Learned estimates of DFT results for materials that may not exist (not simulated directly).

cubic As7Ga8P (F-43m), Mg substituting for Ga
functional: ML-r²SCAN with HSE06 band edges
remark: further charges may be stable
transition level above valence band (0/-1): 0.0 eV

tetragonal Al3LaTe6 (I422), Mg substituting for Al
functional: ML-r²SCAN+rVV10 with HSE06 band edges
remark: further charges may be stable
transition level above valence band (0/-1): 0.2 eV

cubic As15BiGa16 (I-43m), missing As atom
functional: ML-HSE06
remark: further charges may be stable
transition level above valence band (0/-1): 0.7 eV

orthorhombic B4CaS7 (Pmn2_1), Cl substituting for S
functional: ML-r²SCAN with HSE06 band edges
remark: further charges may be stable
transition level above valence band (0/-1): 3.0 eV